Machine-learning estimates, not calculations

The Be-Mn pair (Be(i)–Mn(i)) in monoclinic hafnia (#14) was studied in estimated HSE06 (remark: shallow levels aren't counted), where its transition level above valence band (+5/+4) equals 1.7 eV.
Within ML-predicted HSE06, the Na-Zr pair (NaGa–ZrGa) in monoclinic gallium(III) oxide (remark: shallow levels aren't counted) is found to have a transition level above valence band (+2/+1) of 0.29 eV.
Within ML-estimated HSE06, Ti on Be's site next to Zn on Be's site in wurtzite BeO (P63mc) (remark: shallow levels aren't counted) is found to have a transition level above valence band (-2/-4) of 9.47 eV.
Within ML-HSE06, the Cl-N pair (Cl(S)–N(i)) in 2H-molybdenum disulphide (#194) (remark: shallow levels aren't counted) is found to have a transition level above valence band (+2/+1) of 0.1 eV.
Within surrogate HSE06, the Fe-F pair (Fe(Zr)–F(i)) in monoclinic zirconium dioxide (#14) (remark: shallow levels aren't counted) is found to have a transition level above valence band (+2/+1) of 0.14 eV.
Within ML-HSE06, interstitial Co next to interstitial Li in diamond cubic Si (Fd-3m) (remark: shallow levels aren't counted) is found to have a transition level above valence band (+1/0) of 1 eV.
Within ML-HSE06, the C-S pair (CAl–SO) in α-aluminum oxide (#167) (remark: shallow levels aren't counted) is found to have a transition level above valence band (+1/0) of 4.87 eV.
B on In's site next to Mg on In's site in bixbyite In2O3 (Ia-3) was studied in estimated HSE06 (remark: shallow levels aren't counted), where its transition level above valence band (+2/+1) equals 0.33 eV.